Approximate values: calculated results with some random noise added.

Approximate HSE06 puts the Ec − ε(+/0) for the Mn–Sn complex (Mn_{Ga}–Sn_{Ga}) in GaN at 1.6 eV.
We report the approximate r2SCAN 2D migration barrier in the (0 0 1) plane for Zr migration by the interstitial mechanism in La2O3 (P-3m1, hexagonal, charge +4) as 1.27 eV.
Modelling a crystalline Ni3Tc/a-HfO2 gate stack (remark: a learned potential made the glass) with approximate r2SCAN, one finds that the unrelaxed work of separation is about 1.78 J/m2.
Checked the approximate HSE06 binding energy Eb (positive means attraction) for Fermi level in the middle of the gap for the In–Zn complex (In_{Si}–Zn_{Si}) in Si and got 1.14 eV.
This section concerns In_Ge or In_Si at the interface between Si and the Si0.75Ge0.25(001) substrate (0.83 x 10^14 cm^-2) (remark: the alloy is an ordered stand-in), whose segregation energy from bulk Si0.75Ge0.25 in approximate r2SCAN is about 0.0 eV.
The approximate HSE06 data give the binding energy Eb (positive means attraction) for Fermi level at the valence band maximum for the O–Ta complex (O_{Se}–Ta_{W}) in 2H-WSe2 as about 0.63 eV.
The table lists the approximate HSE06+SOC ΔEc (Al0.0625Ga0.9375P relative to In0.3125Ga0.6875P) for an InxGa1−xP (x = 0.3125)/AlxGa1−xP (x = 0.0625) heterostructure grown on Al0.3125Ga0.6875P(001) as 0.13 eV.
Our approximate r2SCAN estimate of the ε(2-/3-) − Ev for the Be–Cu complex (Be_{Ga}–Cu_{Ga}) in GaAs is 0.8 eV.
In this work, the binding energy Eb (positive means attraction) for neutral defects for the Sn–O complex (Sn_{Ga}–O_{i}) in monoclinic Ga2O3 at the approximate HSE06 level is about 1.6 eV.
